Surrogate-model predictions

{"formula": "beta-Si3N4", "case": "nearest-neighbour configuration of Al substituting for Si and Mn at a site normally held by Si", "xc": "ML-HSE06", "binding energy (positive if they attract) (between neutral defects) [eV]": 1.35}
{"formula": "HfZrO4", "sg": "Pc", "case": "nearest-neighbor pair of a Sc atom occupying a Hf site and a Li_Hf substitution, an ordered alloy", "xc": "ML-HSE06", "binding energy (attraction positive) for Li_Hf(-3) + Sc_Hf(-1) → Li_Hf–Sc_Hf(-4) [eV]": -0.38}
{"formula": "polar orthorhombic HfO2", "sg": "Pca21", "case": "single H interstitial paired with the Se-on-O substitution at nearest-neighbour distance", "xc": "surrogate HSE06", "binding energy at E_F = mid-gap [eV]": 0.26}
{"formula": "bulk hexagonal BN", "case": "C-on-B substitution with Mn at a site normally held by B as its nearest neighbour", "xc": "ML-predicted HSE06", "pair binding energy (C_B(+1) + Mn_B(+1) → C_B–Mn_B(+2)) [eV]": -0.45}
{"formula": "InGaZnO4", "sg": "P2/m", "case": "nearest-neighbour pair of Lu on the Zn sublattice and Al occupying one Zn site, an ordered alloy", "xc": "surrogate HSE06", "binding energy associated with Al_Zn(+1) + Lu_Zn(+1) → Al_Zn–Lu_Zn(+2) [eV]": -0.25}
{"formula": "θ-Al2O3", "sg": "C2/m", "case": "Te on O's site next to a vacancy of Al", "xc": "surrogate HSE06", "binding energy of the pair in charge state -2 [eV]": 3.14}
{"formula": "cassiterite (SnO2)", "case": "As at a site normally held by O in the first coordination shell of one Be atom in place of a host Sn atom", "xc": "estimated HSE06", "complex binding energy with E_F at the conduction band's bottom [eV]": 0.67}
{"formula": "low quartz (SiO2)", "case": "copper interstitial paired with the vanadium interstitial", "xc": "surrogate DFT-HSE06", "binding energy (positive if they attract) (between neutral defects) [eV]": 2.79}